Estimates for ideal, clean interfaces

ML-r2SCAN+rVV10 gives tetragonal PbTiO3(100) deposited on KLuS2(10-14) a work of separation of 1.56 J m-2.
ML-r2SCAN+rVV10 predicts that cubic TaN(100) deposited on Tm(0001) has a work of separation of 3.02 J m-2.
ML-r2SCAN+rVV10 predicts that Ta5Ge3(110) deposited on LuRh2(110) has a work of separation of 4.94 J m-2.
ML-r2SCAN+rVV10 predicts that WC(11-20) deposited on Y4C5(110) has a work of separation of 2.91 J m-2.
ML-r2SCAN+rVV10 gives P-6m2 TaN(10-10) on Pmmn Ag3Sn(100) a work of separation of 0.98 J m-2.
ML-r2SCAN+rVV10 gives CuAu(001) deposited on YPt3(100) a work of separation of 4.74 J m-2.
ML-r2SCAN+rVV10 predicts that K(110) deposited on Ho(10-11) has a work of separation of 0.69 J m-2.
ML-r2SCAN+rVV10 predicts that Imm2 Cu2GeTe3(010) on I41/amd Mo2N(001) has a work of separation of 1.78 J m-2.
ML-r2SCAN+rVV10 gives HfIr3(100) deposited on LaPt2(100) a work of separation of 4.16 J m-2.
ML-r2SCAN+rVV10 predicts that P63/mcm Ti5Si3(0001) on Pm-3n Nb3Te(111) has a work of separation of 4.25 J m-2.
ML-r2SCAN+rVV10 predicts that TiW(111) [bcc (111)] deposited on CdTe(111)B (remark: this method failed a lab check: work of separation) has a work of separation of 2.13 J m-2.
ML-r2SCAN+rVV10 predicts that Fm-3m ScSe(100) on Pm-3m NbIr3(110) has a work of separation of 3.43 J m-2.